# Properties predicted by machine learning for real and hypothetical materials

With ML-DFT (r2SCAN), we obtain for Y₂ZrAg₂Mg₃ (space group Amm2) a G of 25 GPa.

With ML-DFT (r2SCAN), we obtain for LaHf₇Ta₈C₁₆ (space group P1̄) a G of 202 GPa.

With ML-DFT (r2SCAN), we obtain for Ti₅GaTe₂ (space group I4/mcm) a G of 71 GPa.

Calculations on Ba₃Zn₄In₈Cu₉ (space group Cmmm) with ML-DFT (r2SCAN) yield a G of 32 GPa.

Calculations on Mn2Pd5In (space group Pbam) with ML-DFT (r2SCAN) yield a G of 58 GPa.

Calculations on Cs₄Pu₆V₂Cu₂Hg₂O₃₁ (space group P1̄) with ML-r2SCAN+U yield a G of 16 GPa.

Calculations on MgCu4Sb (space group F-43m) with ML-DFT (r2SCAN) yield a G of 39 GPa.

Calculations on YSc₂ZrN₄ (space group R3m) with ML-DFT (r2SCAN) yield a G of 160 GPa.

With ML-DFT (r2SCAN), we obtain for Y₃Fe₂In (space group P4/mmm) a G of 32 GPa.

Calculations on CaSnCl₄ (space group P2/m) with ML-DFT (r2SCAN) yield a G of 6 GPa.

With ML-DFT (r2SCAN), we obtain for HfZn2SnMo3O15 (space group R3) a G of 25 GPa.

With ML-DFT (r2SCAN), we obtain for ErNb₆Se₆S₂ (space group R3m) a G of 65 GPa.

Calculations on Cu3TeS2 (space group Imm2) with ML-DFT (r2SCAN) yield a G of 15 GPa.

With ML-DFT (r2SCAN), we obtain for Pd2Ga (space group Pnma) a G of 45 GPa.

With ML-r2SCAN+rVV10, we obtain for Cs2GaAlTe4 (space group P2/m) a G of 9 GPa.

With ML-DFT (PBEsol), we obtain for Bi₄Ge₃O₁₂ (space group I4̄3d) a G of 40 GPa.